# Output of a DFT surrogate for possibly hypothetical materials (not first-principles results)

Calculations on the Pm3̄m SrTiO₃(100)/R3̄m UO₂F₂(0001) heterojunction with ML-r2SCAN+rVV10 with HSE06 band edges yield a valence-band offset (SrTiO₃ minus UO₂F₂) of 2.4 eV.
With ML-r2SCAN+rVV10 with HSE06 band edges, we obtain for the C2/m Al₂O₃(100)/P3̄m1 BaMg₂Bi₂(0001) heterojunction a valence-band offset (Al₂O₃ minus BaMg₂Bi₂) of -4.9 eV.
Calculations on the Fm3̄m HfO₂(111)/Pmmm KAuO₂(010) heterojunction with ML-r2SCAN+rVV10 with HSE06 band edges yield a valence-band offset (HfO₂ minus KAuO₂) of -4.0 eV.
With ML-r2SCAN+rVV10 with HSE06 band edges, we obtain for the Cmcm BaZnOS(010)/P2/c ScTaO₄(010) heterojunction a valence-band offset (BaZnOS minus ScTaO₄) of 1.7 eV.
Calculations on the Pmc2₁ ScAlN₂(110) [wurtzite (10-10)]/P3̄m1 La₂O₂S(0001) heterojunction with ML-r2SCAN+rVV10 with HSE06 band edges yield a valence-band offset (ScAlN₂ minus La₂O₂S) of 0.7 eV.
With ML-r2SCAN+rVV10 with HSE06 band edges, we obtain for the Fm3̄m KI(100)/F4̄3m AlAs(100) heterojunction a valence-band offset (KI minus AlAs) of -1.8 eV.
Calculations on the P3̄m1 MgBe₂N₂(101̄1)/R3̄m NaYS₂(101̄4) heterojunction with ML-r2SCAN+rVV10 with HSE06 band edges yield a valence-band offset (MgBe₂N₂ minus NaYS₂) of 0.7 eV.
With ML-r2SCAN+rVV10 with HSE06 band edges, we obtain for Pnma GdGaO3(110) on P-3m1 La2O3(01-11) (remark: 4f levels left out) a valence-band offset (GdGaO₃ minus La₂O₃) of -0.9 eV.
Calculations on I-42d AgAlTe2(101) on I-42d CuGaS2(101) with ML-r2SCAN+rVV10 with HSE06 band edges yield a valence-band offset (AgAlTe₂ minus CuGaS₂) of 0.2 eV.
With ML-r2SCAN+rVV10 with HSE06 band edges, we obtain for the C2/c Y₂SiO₅(101̄)/F4̄3m InP(110) heterojunction a valence-band offset (Y₂SiO₅ minus InP) of -2.9 eV.
With ML-r2SCAN+rVV10 with HSE06 band edges, we obtain for R-3m CuRhO2(01-12) on I-42d CuInSe2(110) a valence-band offset (CuRhO₂ minus CuInSe₂) of -0.4 eV.
With ML-r2SCAN+rVV10 with HSE06 band edges, we obtain for the Pnma InSbS₃(001)/R3̄m Bi₂Se₃(0001) heterojunction a valence-band offset (InSbS₃ minus Bi₂Se₃) of -0.7 eV.
Calculations on the F4̄3m YPtSb(110)/C2/c PrNbO₄(010) heterojunction with ML-r2SCAN+rVV10 with HSE06 band edges (remark: 4f levels left out) yield a valence-band offset (YPtSb minus PrNbO₄) of 4.7 eV.
Calculations on the P4₁2₁2 SiO₂(101)/P4₂/mnm RuIn₃(101) heterojunction with ML-r2SCAN+rVV10 with HSE06 band edges yield a valence-band offset (SiO₂ minus RuIn₃) of -4.1 eV.
With ML-r2SCAN+rVV10 with HSE06 band edges, we obtain for the Pm3̄m LaAlO₃(110)/P6₃/mmc MoS₂(0001) heterojunction a valence-band offset (LaAlO₃ minus MoS₂) of -1.8 eV.
With ML-r2SCAN+rVV10 with HSE06 band edges, we obtain for the F4̄3m BeSe(110)/R3̄m Ba₂NF(101̄4) heterojunction a valence-band offset (BeSe minus Ba₂NF) of -2.2 eV.